Estimates from a network trained on simulations for real and hypothetical materials.

NaGdNbIrO6 in R3c by ML-r2SCAN → rigidity modulus 71 GPa
Gd3Dy9Sc8In12O48 in Pmmn by ML-r2SCAN → rigidity modulus 77 GPa
nickel copper silicide (NiCuSi2) in P-42m by ML-r2SCAN → rigidity modulus 60 GPa
CoWO3(BO3) in C2/m by ML-r2SCAN+U → rigidity modulus 87 GPa
Sr2(PO4)F in C2/c by ML-r2SCAN → rigidity modulus 36.5 GPa
V5B2P in R-3m by ML-r2SCAN → rigidity modulus 168 GPa
silver hafnium sulfide (Ag2HfS3) in C2/m by ML-r2SCAN+rVV10 → rigidity modulus 15.5 GPa
SrTm2O4 in Pnma by ML-r2SCAN → rigidity modulus 77 GPa
calcium mercury oxide (CaHg2O3) in C2 by ML-r2SCAN+U → rigidity modulus 18.4 GPa
copper gold aluminum boride (Cu3AuAl4B8) in P1 by ML-r2SCAN+rVV10 → rigidity modulus 88 GPa
bismuth tantalum oxide (BiTaO3) in Fd-3m by ML-r2SCAN → rigidity modulus 55 GPa
strontium cadmium sulfide (Sr2CdS3) in P-43m by ML-r2SCAN+rVV10 → rigidity modulus 7.5 GPa
AgBi3Pd4Pt8 in Cm by ML-r2SCAN+rVV10 → rigidity modulus 42.1 GPa
sodium scandium tin oxide (NaScSnO4) in P2_1/c by ML-r2SCAN → rigidity modulus 67 GPa
VSc7 intermetallic in I4/mmm by ML-r2SCAN → rigidity modulus 30.4 GPa
plutonium aluminum silicide (PuAl2Si2) in P-3m1 by ML-r2SCAN → rigidity modulus 48.7 GPa